# Machine-learning estimates (not simulated directly)

the Sc2Pt–Ge(100) interface was studied in ML-r²SCAN with HSE06 band edges (remark: this method failed a lab check), where its n-type SBH equals 0.3 eV.
Within ML-r²SCAN with HSE06 band edges, ScRu on SiGe(110) (remark: this method failed a lab check) is found to have an n-type SBH of 0.6 eV.
ZrGe2 on ZnO(10-10) was studied in ML-r²SCAN with HSE06 band edges (remark: this method failed a lab check), where its n-type SBH equals -0.3 eV.
Within ML-r²SCAN with HSE06 band edges, the Be4B–c-BN(110) interface (remark: this method failed a lab check) is found to have an n-type SBH of 2.5 eV.
the VRh–BP(110) interface was studied in ML-r²SCAN with HSE06 band edges (remark: this method failed a lab check), where its n-type SBH equals 1.3 eV.
Within ML-r²SCAN with HSE06 band edges, the NbCr2–CdTe(001) interface (remark: this method failed a lab check) is found to have an n-type SBH of 0.4 eV.
Within ML-r²SCAN with HSE06 band edges, the TaTe2–Ga2AsP(110) interface (remark: this method failed a lab check) is found to have an n-type SBH of 1.1 eV.
TiNi2Ga on diamond(111) was studied in ML-r²SCAN with HSE06 band edges (remark: this method failed a lab check), where its n-type SBH equals 4.1 eV.
the ScNi–Ge(110) interface was studied in ML-r²SCAN with HSE06 band edges (remark: this method failed a lab check), where its n-type SBH equals 0.4 eV.
the Mo2S3–6H-SiC(0001) interface was studied in ML-r²SCAN with HSE06 band edges (remark: this method failed a lab check), where its n-type SBH equals 0.4 eV.
Within ML-r²SCAN with HSE06 band edges, the Y2In–AlGaN2(0001) interface (remark: this method failed a lab check) is found to have an n-type SBH of 1.1 eV.
YAg on ZnO(10-10) was studied in ML-r²SCAN with HSE06 band edges (remark: this method failed a lab check), where its n-type SBH equals -0.3 eV.
the CuGa2–ZnTe(110) interface was studied in ML-r²SCAN with HSE06 band edges (remark: this method failed a lab check), where its n-type SBH equals 1.1 eV.
Be5Au on diamond(001) was studied in ML-r²SCAN with HSE06 band edges (remark: this method failed a lab check), where its n-type SBH equals 4.5 eV.
the RuGa–AlN(10-10) interface was studied in ML-r²SCAN with HSE06 band edges (remark: this method failed a lab check), where its n-type SBH equals 2.9 eV.
Within ML-r²SCAN with HSE06 band edges, the NbZn3–AlGaN2(0001) interface (remark: this method failed a lab check) is found to have an n-type SBH of 1.8 eV.
the HfSi–AlGaN2(000-1) interface was studied in ML-r²SCAN with HSE06 band edges (remark: this method failed a lab check), where its n-type SBH equals 1.5 eV.
the W2B–Si(100) interface, with Te segregated at the interface was studied in ML-r²SCAN with HSE06 band edges (remark: this method failed a lab check), where its n-type SBH equals 0.3 eV.
the LaCu2–AlGaAs2(001) interface was studied in ML-r²SCAN with HSE06 band edges (remark: this method failed a lab check), where its n-type SBH equals 0.5 eV.
the TiC–ZnO(000-1) interface was studied in ML-r²SCAN with HSE06 band edges (remark: this method failed a lab check), where its n-type SBH equals -0.1 eV.
Within ML-r²SCAN with HSE06 band edges, Nb3Ir on SiGe(001) (remark: this method failed a lab check) is found to have an n-type SBH of 0.6 eV.
Within ML-r²SCAN with HSE06 band edges, the NbS–N-terminated diamond(100) interface (remark: this method failed a lab check) is found to have an n-type SBH of 3.3 eV.
the RhO2–O-terminated diamond(111) interface was studied in ML-r²SCAN with HSE06 band edges (remark: this method failed a lab check), where its n-type SBH equals 3.7 eV.
the SnP3–Si(100) interface was studied in ML-r²SCAN with HSE06 band edges (remark: this method failed a lab check), where its n-type SBH equals 0.2 eV.